Provenance: each value below was estimated by a machine-learned model emulating the named method, and none was calculated or measured. Some random noise has been added.

At the estimated DFT-r2SCAN level, the interface segregation energy (lowest-energy interface site minus semiconductor bulk site) for an interstitial sodium atom at the interface of ScAs on Si (100) (remark: an idealized interface) is about -1.6 eV.
Property: total binding energy (fully separated minus clustered, neutral charge states throughout); system: a monovacancy with two Si and two B substituted in its first shell in diamond-cubic Ge (Fd-3m); estimated DFT-HSE06 value: -0.24 eV.
Next is the amorphous Hf<sub>0.7</sub>Ga<sub>0.3</sub>O<sub>1.85</sub>/SiGe<sub>3</sub> (001) interface with the Sn_Si substitutional defect (remark: an idealized interface; a learned potential made the glass), where estimated DFT-r2SCAN puts the segregation energy (dopant energy at the best interface site minus that inside the semiconductor) at 0.2 eV.
For the K/Si (100) interface with a substitutional tellurium atom (remark: an idealized interface), estimated DFT-r2SCAN gives the segregation energy (minimum dopant energy over interface sites minus its energy within the semiconductor) as -1.9 eV.
Our estimated DFT-HSE06 estimate of the pair binding energy (neutral pair from neutral constituents, positive means attraction) for a pair made of a substitutional Ca atom and the Ru interstitial (Ca_Ge–Ruᵢ) in diamond-cubic germanium is 2.1 eV.
If estimated DFT-r2SCAN is used for carbon occupying one Si site placed at the Pd-on-SiGe (100) interface (remark: an idealized interface), the resulting interfacial segregation energy (energy at the preferred interface site, taking the semiconductor interior as zero) is -0.94 eV.
Using estimated DFT-r2SCAN, we find that the segregation energy (final minus initial energy as the dopant leaves the semiconductor interior for the best interface site) for the Be<sub>5</sub>Au/Si (100) heterointerface hosting antimony occupying one Si site (remark: an idealized interface) is about -1.0 eV.
